## InP/ZnCdS (Zn fraction 0.1875) heterojunction, (001) orientation, at the in-plane lattice constant of InP
ML-HSE06 with spin–orbit coupling results
remark: this method failed a lab check
band offset VBM(InP) − VBM(Zn0.1875Cd0.8125S): 0.8 eV

## trigonal RbCaScCl6 (P-31c)
ML-r2SCAN+rVV10 results
estimated electronic band gap: 4.6 eV

## Ga2RuOS2 (Pbcm), Zr on Ru's site
ML-hybrid DFT (HSE06) results
remark: further charges may be stable
transition level ε(0/1+) measured from the VBM: 0.9 eV

## Cs6MnCuO8 (Cc)
ML-DFT (r2SCAN) results
estimated electronic band gap: 0.9 eV

## melt-quenched amorphous (Y2O3)0.364(Al2O3)0.289(TeO2)0.347
ML-r2SCAN+rVV10 results
remark: a learned potential made the glass
Young's modulus: 98 GPa

## amorphous Ti oxynitride with 15% N
ML-r2SCAN+rVV10 results
remark: a learned potential made the glass
formation energy per atom (E_form): -3.0 eV/atom

## tetragonal TaW2Sn (P4/nmm)
ML-DFT (r2SCAN) results
estimated electronic band gap: 0.0 eV

## RhNb4Se8 (P63/mmc)
ML-r2SCAN+rVV10 results
formation energy: -1.0 eV/atom